Estimated by a model fitted to DFT

{"compound": "wurtzite GaN", "system": "Si-on-Ga substitution adjacent to Li at an interstitial site", "method": "ML-HSE06", "neutral complex dissociation energy [eV]": -0.5}
{"compound": "4H-SiC", "system": "Si occupying one C site and one Ge atom in place of a host C atom side by side", "method": "estimated HSE06", "charge-neutral pair binding energy [eV]": -0.14}
{"compound": "β-Ga2O3", "system": "Y on Ga's site next to interstitial O", "method": "ML-HSE06", "charge-conserving binding energy for Y_Ga(0) + O_i(0) → Y_Ga–O_i(0) [eV]": 0.42}
{"compound": "bixbyite Sc2O3", "system": "C in place of one Sc atom paired with a P_Sc substitution", "method": "ML-estimated HSE06", "fixed-charge binding energy (q = +1) [eV]": 2.04}
{"compound": "2H-WSe2", "space_group": "P63/mmc", "system": "Li on the W sublattice in the first coordination shell of an interstitial O atom", "method": "ML-estimated HSE06", "neutral binding energy [eV]": 1.21}
{"compound": "zinc-blende GaAs", "system": "single Ca atom replacing Ga paired with Cl on the As sublattice at nearest-neighbour distance", "method": "ML-predicted HSE06", "charge-conserving binding energy for Ca_Ga(-1) + Cl_As(0) → Ca_Ga–Cl_As(-1) [eV]": 0.79}
{"compound": "bulk 2H-MoS2", "system": "Nb_Mo-Ti_Mo pair", "method": "surrogate HSE06", "Fermi-level-dependent binding energy at the conduction band's bottom [eV]": -1.02}
{"compound": "zinc-blende GaSb", "system": "complex of a single Ga atom replacing Sb and the W-on-Ga substitution at nearest-neighbour separation", "method": "ML-HSE06", "remark": "shallow levels aren't counted", "transition level above valence band (0/-1) [eV]": 0.12}
{"compound": "orthorhombic Si2N2O", "system": "Cl on N's site next to a vacancy of Si", "method": "estimated HSE06", "remark": "shallow levels aren't counted", "+1/0 transition level relative to the CBM (downward) [eV]": 4.31}
{"compound": "wurtzite AlN", "system": "As_N-H_i complex", "method": "ML-predicted HSE06", "remark": "shallow levels aren't counted", "location of ε(+2/+1) above the valence band edge [eV]": 0.51}
{"compound": "rhombohedral LaAlO3", "system": "Br interstitial in charge state -1", "method": "ML-r2SCAN", "migration barrier [eV]": 1.22}
{"compound": "alpha-Al2O3", "system": "1NN complex of Te at a site normally held by O with one O atom in an interstitial position", "method": "ML-estimated HSE06", "fixed-charge binding energy (q = 0) [eV]": 1.06}
{"compound": "TaN", "system": "H_N with a neighbouring V_N, WC-type", "method": "surrogate r2SCAN", "migration barrier [eV]": 3.09}
{"compound": "baddeleyite-type HfO2", "system": "K_Hf-Ti_Hf pair", "method": "estimated HSE06", "defect-pair binding energy for K_Hf(-3) + Ti_Hf(0) → K_Hf–Ti_Hf(-3) [eV]": 0.77}
{"compound": "bulk 2H-WS2", "system": "Hf_W-O_S pair", "method": "ML-predicted HSE06", "remark": "shallow levels aren't counted", "transition level for 0/-1 relative to the VBM [eV]": 0.25}
{"compound": "diamond cubic Si", "system": "interstitial Cu next to interstitial H", "method": "ML-estimated HSE06", "binding energy (positive if they attract) (Cu_i(+1) + H_i(+1) → Cu_i–H_i(+2)) [eV]": -0.21}
{"compound": "cubic In2O3", "system": "one Cr atom in an interstitial position adjacent to the Zn-on-In substitution", "method": "surrogate HSE06", "remark": "shallow levels aren't counted", "location of ε(+3/+2) above the valence band edge [eV]": 0.19}
{"compound": "beta-Si3N4", "system": "nearest-neighbour configuration of one Se atom in place of a host N atom and one Mn atom in an interstitial position", "method": "ML-HSE06", "binding energy (positive if they attract) (between neutral defects) [eV]": 1.13}
{"compound": "ZnS", "system": "0 state of interstitial Pd, zinc-blende", "method": "ML-estimated HSE06", "energy barrier for diffusion (excluding formation) [eV]": 0.6}
{"compound": "Hf0.5Zr0.5O2 in hafnia's polar orthorhombic form, with Hf and Zr in alternate (001) planes", "system": "Mn interstitial and Sc at a site normally held by Hf on neighbouring sites", "method": "ML-predicted HSE06", "equilibrium binding energy at the host's own trapped hole's level [eV]": 0.9}
{"compound": "cubic InP", "space_group": "F-43m", "system": "complex of C at a site normally held by P and Al at a site normally held by In at nearest-neighbour separation", "method": "surrogate HSE06", "complex binding energy, Al_In(0) + C_P(-1) → Al_In–C_P(-1) [eV]": -0.08}
{"compound": "h-BN", "space_group": "P63/mmc", "system": "complex of a Hf atom occupying a B site and an extra, interstitial Co atom", "method": "ML-predicted HSE06", "remark": "shallow levels aren't counted", "position of the -1/-2 level above the VBM [eV]": 5.52}
{"compound": "α-quartz SiO2", "space_group": "P3221", "system": "Nb substituting for Si directly beside one Sr atom in place of a host Si atom", "method": "estimated HSE06", "remark": "shallow levels aren't counted", "energy of the 0/-1 transition above the valence band top [eV]": 2.64}
{"compound": "wurtzite ZnO", "system": "extra F atom between lattice sites directly beside an extra F atom between lattice sites", "method": "surrogate HSE06", "remark": "shallow levels aren't counted", "distance of the 0/-1 level below the conduction band [eV]": 1.13}